Neural-network predictions for real and hypothetical materials.

Zn4CoMg (space group Immm, No. 71) was studied in ML-r2SCAN, where its fraction of incident sunlight absorbed by an opaque specimen equals 37.4 %.

Within ML-r²SCAN+rVV10, the Pm-3m KZnF3 (110)/Pmc21 ScAlN2 (100) [wurtzite (11-20)] interface is found to have a smallest cross-interface atomic separation of 1.77 angstrom.

Al2AuLa6 (space group P-62m, No. 189) was studied in ML-r2SCAN, where its largest intraband plasma frequency equals 2.85 eV.

Within ML-r²SCAN+rVV10, La9TaAu2S2N2 (space group P-42m) is found to have a σ_abs/V for a small spherical nanoparticle in water at λ = 400–700 nm of 27.4 μm²/μm³.